Machine-learning estimates, not calculations

rock-salt MgO, Cr–S defect pair (Cr_i–S_O); ML-HSE (remark: shallow levels aren't counted); donor level (+1/0) above Ev: 4.93 eV
baddeleyite (ZrO2), Y–W defect pair (YZr–WZr); estimated HSE (remark: shallow levels aren't counted); donor level (+1/0) above Ev: 3.16 eV
tetragonal SrTiO3 in #140, Na–Co defect pair (Na_i–Co_i); ML-HSE (remark: shallow levels aren't counted); transition level (+4/+3) above Ev: 0.95 eV
rutile GeO2, interstitial vanadium paired with a Hf-on-Ge substitution; ML-predicted HSE (remark: shallow levels aren't counted); donor level (+1/0) above Ev: 3.45 eV
α-quartz SiO2 in P3221, vacancy of O next to interstitial Be; estimated HSE (remark: shallow levels aren't counted); transition level (+4/+2) above Ev: 1 eV
alpha-Al2O3, Zn–B defect pair (ZnAl–BAl); ML-predicted HSE (remark: shallow levels aren't counted); donor level (+1/0) above Ev: 0.77 eV
rhombohedral LaAlO3, vacancy–In defect pair (VO–InLa); ML-predicted HSE (remark: shallow levels aren't counted); double donor level (+2/+1) above Ev: 3.61 eV
cassiterite (SnO2), O–Fe defect pair (O_i–Fe_i); estimated HSE (remark: shallow levels aren't counted); donor level (+1/0) above Ev: 2.06 eV
zircon-type HfSiO4, Y–Fe defect pair (YHf–FeHf); ML-estimated HSE (remark: shallow levels aren't counted); triple acceptor level (-2/-3) above Ev: 4.65 eV
zinc-blende CdTe in F-43m, La on Cd's site next to interstitial Mn; ML-HSE (remark: shallow levels aren't counted); triple donor level (+3/+2) above Ev: 0.05 eV
wurtzite ZnO in #186, Cr–N defect pair (Cr_i–N_O); ML-HSE (remark: shallow levels aren't counted); double donor level (+2/+1) above Ev: 1.12 eV
wurtzite GaN in #186, N–C defect pair (N_i–C_N); surrogate HSE (remark: shallow levels aren't counted); acceptor level (0/-1) above Ev: 2.98 eV
ZnTe in F-43m, Cu on Zn's site next to Si on Zn's site; ML-predicted HSE (remark: shallow levels aren't counted); transition level (+1/-1) above Ev: 1.52 eV
diamond-cubic Ge in #227, Co–Bi defect pair (Co_i–Bi_Ge); surrogate HSE (remark: shallow levels aren't counted); transition level (+2/0) above Ev: 0.63 eV
diamond cubic Si in Fd-3m, Au on Si's site next to interstitial Cl; ML-predicted HSE (remark: shallow levels aren't counted); acceptor level (0/-1) above Ev: 0.88 eV
m-HfO2, Co–Sn defect pair (Co_i–Sn_Hf); ML-estimated HSE (remark: shallow levels aren't counted); triple acceptor level (-2/-3) above Ev: 5.38 eV
4H-SiC, Mn–Ag defect pair (Mn_i–Ag_Si); ML-estimated HSE (remark: shallow levels aren't counted); acceptor level (0/-1) above Ev: 1.81 eV
monoclinic HfZrO4 in #7, vacancy–Be defect pair (VZr–BeHf), ordered arrangement of the alloy atoms; surrogate HSE (remark: shallow levels aren't counted); triple acceptor level (-2/-3) above Ev: 2 eV
zinc-blende GaSb in F-43m, Nb on Ga's site next to Zn on Ga's site; ML-estimated HSE (remark: shallow levels aren't counted); acceptor level (0/-1) above Ev: 0.05 eV
cubic CaF2 in #225, N–Mn defect pair (N_i–Mn_i); estimated HSE (remark: shallow levels aren't counted); donor level (+1/0) above Ev: 4.97 eV
2H-WSe2 in P63/mmc, Ta on W's site next to Zn on W's site; ML-HSE (remark: shallow levels aren't counted); triple acceptor level (-2/-3) above Ev: 1.23 eV
anatase (TiO2), N–Ca defect pair (N_i–Ca_Ti); ML-predicted HSE (remark: shallow levels aren't counted); acceptor level (0/-1) above Ev: 2.39 eV
zinc-blende GaAs in F-43m, In on Ga's site next to interstitial Be; ML-HSE (remark: shallow levels aren't counted); transition level (+2/0) above Ev: 1.02 eV
cubic InP in #216, Na–vacancy defect pair (Na_i–V_In); ML-HSE (remark: shallow levels aren't counted); donor level (+1/0) above Ev: 0.19 eV
wurtzite AlN, Cl–Ga defect pair (Cl_i–Ga_Al); ML-estimated HSE (remark: shallow levels aren't counted); acceptor level (0/-1) above Ev: 3.21 eV
monoclinic InGaZnO4 in #10, N–B defect pair (NO–BIn), ordered arrangement of the alloy atoms; estimated HSE (remark: shallow levels aren't counted); acceptor level (0/-1) above Ev: 2.13 eV
cubic Y2O3 in #206, Zn–Si defect pair (ZnY–SiY); ML-HSE (remark: shallow levels aren't counted); double donor level (+2/+1) above Ev: 0.86 eV
2H-WS2, C–Mn defect pair (C_i–Mn_W); ML-estimated HSE (remark: shallow levels aren't counted); donor level (+1/0) above Ev: 1.12 eV
bixbyite In2O3, Co–Be defect pair (Co_i–Be_In); ML-estimated HSE (remark: shallow levels aren't counted); double donor level (+2/+1) above Ev: 1.27 eV
A-type La2O3, H–Fe defect pair (H_i–Fe_La); ML-predicted HSE (remark: shallow levels aren't counted); donor level (+1/0) above Ev: 2.46 eV
cubic Sc2O3 in Ia-3, interstitial vanadium (V, which isn't a vacancy) next to interstitial vanadium (V, which isn't a vacancy); ML-estimated HSE (remark: shallow levels aren't counted); transition level (+4/+3) above Ev: 2.8 eV
sinoite (Si2N2O), La–Cl defect pair (LaSi–ClO); ML-estimated HSE (remark: shallow levels aren't counted); double donor level (+2/+1) above Ev: 0.38 eV